All results below come from a machine-learned surrogate that estimates what the named method would give; none is a calculation or measurement. Some random noise has been added.

Estimated r2SCAN puts the interfacial segregation energy (energy at the preferred interface site, taking the semiconductor interior as zero) for an interstitial Cu atom at an interface site in the Ni3Ge/Si(001) stack (remark: an idealized interface) at -1.8 eV.
If you need the dopant segregation energy (positive if the dopant prefers the semiconductor interior to every interface site) for the AuGa/Ge(110) heterointerface hosting a single C atom replacing Ge (remark: an idealized interface), estimated r2SCAN gives -0.4 eV.
The estimated r2SCAN number for the segregation energy (energy change on moving the dopant from inside the semiconductor to its most stable interface site) of Cu at an interstitial site located at the Si(001)/Ga boundary (remark: an idealized interface) is -1.2 eV.
System: In on a host lattice site in the interfacial region of Hf5Ge3/Si(110) (remark: an idealized interface); functional: estimated r2SCAN; segregation energy (final minus initial energy as the dopant leaves the semiconductor interior for the best interface site): -1.2 eV.
For the BaSi/Si(001) heterointerface hosting W at an interstitial site (remark: an idealized interface), the interface segregation energy (lowest-energy interface site minus semiconductor bulk site) at the estimated r2SCAN level of theory is -1.52 eV.
With exchange and correlation described by estimated r2SCAN, the bulk-to-interface transfer energy (dopant energy at the best interface site minus that in the semiconductor) for a single Nb interstitial located at the Si(111)/YB2 boundary (remark: an idealized interface) is -0.72 eV.
We report the estimated r2SCAN energy of segregation (dopant at the optimal interface site minus dopant in the semiconductor) for a single Au interstitial placed at the HfNi2Si2-on-Si(001) interface (remark: an idealized interface) as -1.8 eV.
The estimated r2SCAN interface segregation energy (lowest-energy interface site minus semiconductor bulk site) for one Ag atom in an interstitial position at the buried interface of GdSi2-covered Si(001) (remark: an idealized interface) is -2.44 eV.
